At the ML-r2SCAN level, Cu2GaIn3O8 (P-1, No. 2) shows a K0 of 161 GPa.